Estimated by a model fitted to DFT

At the ML-r2SCAN+rVV10 level, a film of cubic CaF₂(111) on trigonal CaMg₂Sb₂(0001) shows a work of separation of 0.71 J/m^2.
At the ML-r2SCAN+rVV10 level, a film of cubic ThN(100) on cubic HgPo(110) shows a work of separation of 1.84 J/m^2.
At the ML-r2SCAN+rVV10 level, a film of cubic LaMg(110) on tetragonal PbTiO₃(210) (remark: this method failed a lab check: work of separation) shows a work of separation of 2.64 J/m^2.
At the ML-r2SCAN+rVV10 level, Fm-3m YP(100) on P-3m1 HfTe2(0001) shows a work of separation of 0.5 J/m^2.
At the ML-r2SCAN+rVV10 level, a film of Os(0001) on B-terminated rhombohedral MoB2-structured MoB₂(0001) (remark: this method has passed no lab check, and failed one on pairs that react) shows a work of separation of 4.18 J/m^2.
According to ML-r2SCAN+rVV10, a film of orthorhombic ZrSi₂(010) on tetragonal Zr₂Si(101) has a work of separation of 3.63 J/m^2.
At the ML-r2SCAN+rVV10 level, a film of cubic Li(100) on tetragonal Nb₂₁S₈(100) shows a work of separation of 1.85 J/m^2.
At the ML-r2SCAN+rVV10 level, a film of tetragonal Sr₄As₂O(001) on hexagonal AlN(10-10) shows a work of separation of 1.92 J/m^2.
At the ML-r2SCAN+rVV10 level, a film of cubic LuIr₂(110) on tetragonal Hf₃Ge₂(110) shows a work of separation of 5.08 J/m^2.
According to ML-r2SCAN+rVV10, a film of cubic Ag(110) on cubic Mo₃Si(110) has a work of separation of 3.27 J/m^2.
According to ML-r2SCAN+rVV10, Pm-3m RuAl(110) on Pc Ag2ZnSiS4(010) (remark: this method failed a lab check: work of separation) has a work of separation of 1.56 J/m^2.
According to ML-r2SCAN+rVV10, a film of rhombohedral CaCN₂(01-12) on tetragonal SrTiN₂(001) has a work of separation of 0.57 J/m^2.